## V₂CoMg (#71)
ML-DFT (PBEsol) results
electrical resistivity at 300 K: 41 micro-ohm cm

## Ni₅Co₃ (#15)
ML-DFT (PBEsol) results
electrical resistivity at 300 K: 2.2 micro-ohm cm

## NdAgGe₂ (#63)
ML-DFT (r2SCAN) results
electrical resistivity at 300 K: 38 micro-ohm cm

## TaAlN (P4/nmm)
ML-DFT (PBEsol) results
electrical resistivity at 300 K: 19 micro-ohm cm

## Pt₅AgS (#123)
ML-PBEsol+SOC results
electrical resistivity at 300 K: 34 micro-ohm cm

## Pd3Te2 (Cmcm)
ML-PBEsol+SOC results
electrical resistivity at 300 K: 38 micro-ohm cm

## Hf2PdZn16 (R3m)
ML-DFT (r2SCAN) results
electrical resistivity at 300 K: 28 micro-ohm cm

## Nb₄Ni₂N (#227)
ML-DFT (PBEsol) results
electrical resistivity at 300 K: 110 micro-ohm cm

## WCoPt₂ (#139)
ML-DFT (r2SCAN) results
electrical resistivity at 300 K: 18 micro-ohm cm

## Mo₃C₂H (#166)
ML-DFT (r2SCAN) results
electrical resistivity at 300 K: 22 micro-ohm cm

## La₅In₂Sb (#140)
ML-DFT (PBEsol) results
electrical resistivity at 300 K: 172 micro-ohm cm

## ZnIn₅Te₈ (#216)
ML-DFT (PBEsol) results
electrical resistivity at 300 K: 91 micro-ohm cm